| Crystal | Functional | Electron barrier [eV] |
|---|---|---|
| α-cristobalite-type SiO$_{2}$ (101) covered by Hf (0001) | ML-r2SCAN+rVV10 with HSE06 band edges | 3.05 |
| Hf-terminated SrHfO$_{3}$ (101) covered by Bi (0001) | ML-r2SCAN+rVV10 with HSE06 band edges | 3.20 |
| BaWO$_{4}$ (001) covered by RuAl (110) | ML-r2SCAN+rVV10 with HSE06 band edges | 1.97 |
| Au(001) on LaScO3(001) (orthorhombic perovskite structure) | ML-r2SCAN+rVV10 with HSE06 band edges | 3.17 |
| Pt3Sn(111) on La2SiO5(100) (X1 oxyorthosilicate structure) | ML-r2SCAN+rVV10 with HSE06 band edges | 3.40 |
| ZnTiO$_{3}$ (10$\bar{1}$4) covered by NiAl (110) | ML-r2SCAN+rVV10 with HSE06 band edges | 1.16 |
| polar orthorhombic hafnia-type ZrO$_{2}$ (210) covered by Cu (001) | ML-r2SCAN+rVV10 with HSE06 band edges | 1.95 |
| brookite-type TiO$_{2}$ (001) covered by Pb (111) | ML-r2SCAN+rVV10 with HSE06 band edges | 0.43 |
| BaF$_{2}$ (111) covered by Ni (001) | ML-r2SCAN+rVV10 with HSE06 band edges | 3.23 |
| HfGeO$_{4}$ (112) covered by Ce (001) | ML-r2SCAN+rVV10 with HSE06 band edges | 1.87 |
| Sb(0001) on SrMoO4(112) (scheelite structure) | ML-r2SCAN+rVV10 with HSE06 band edges | 1.27 |
| bixbyite-type In$_{2}$O$_{3}$ (110) covered by Na (110) | ML-r2SCAN+rVV10 with HSE06 band edges | -0.54 |
| SrMoO$_{4}$ (112) covered by Ni (111) | ML-r2SCAN+rVV10 with HSE06 band edges | 1.06 |
| Na(110) on WO3(001) (monoclinic tungsten trioxide structure) | ML-r2SCAN+rVV10 with HSE06 band edges | 0.02 |
| Ta$_{2}$O$_{5}$ (100) covered by RuAl (110) | ML-r2SCAN+rVV10 with HSE06 band edges | 1.03 |
| W(110) on In2O3(110) (bixbyite structure) | ML-r2SCAN+rVV10 with HSE06 band edges | -0.57 |
| Rh(111) on ZrO2(101) (tetragonal zirconia structure) | ML-r2SCAN+rVV10 with HSE06 band edges | 2.28 |
| SrO (001) covered by CuAu (101) | ML-r2SCAN+rVV10 with HSE06 band edges | 2.77 |
| LaInO$_{3}$ (010) covered by Cr (110) | ML-r2SCAN+rVV10 with HSE06 band edges | 1.00 |
| MgWO$_{4}$ (010) covered by TiAl (101) | ML-r2SCAN+rVV10 with HSE06 band edges | 0.44 |
| InTaO$_{4}$ (010) covered by Rh (001) | ML-r2SCAN+rVV10 with HSE06 band edges | 2.00 |
| MgCO$_{3}$ (10$\bar{1}$4) covered by CoAl (110) | ML-r2SCAN+rVV10 with HSE06 band edges | 2.74 |
| BeO (11$\bar{2}$0) covered by Os (0001) | ML-r2SCAN+rVV10 with HSE06 band edges | 5.44 |
| corundum-type Al$_{2}$O$_{3}$ (11$\bar{2}$0) covered by Y (0001) | ML-r2SCAN+rVV10 with HSE06 band edges | 2.54 |
| TeO$_{2}$ (101) covered by Y (0001) | ML-r2SCAN+rVV10 with HSE06 band edges | 1.46 |
| MgF$_{2}$ (101) covered by Os (0001) | ML-r2SCAN+rVV10 with HSE06 band edges | 3.64 |
| Ta$_{2}$O$_{5}$ (110) covered by Ir (111) | ML-r2SCAN+rVV10 with HSE06 band edges | 2.27 |
| LaAlO$_{3}$ (10$\bar{1}$4) covered by Ba (110) | ML-r2SCAN+rVV10 with HSE06 band edges | 0.64 |
| MgTiO$_{3}$ (0001) covered by Rh (001) | ML-r2SCAN+rVV10 with HSE06 band edges | 1.98 |
| KCl (001) covered by Pt (001) | ML-r2SCAN+rVV10 with HSE06 band edges | 3.32 |
| brookite-type TiO$_{2}$ (110) covered by Zn (0001) | ML-r2SCAN+rVV10 with HSE06 band edges | 0.42 |
| K-terminated KMgF$_{3}$ (001) covered by Al$_{3}$Sc (111) | ML-r2SCAN+rVV10 with HSE06 band edges | 3.74 |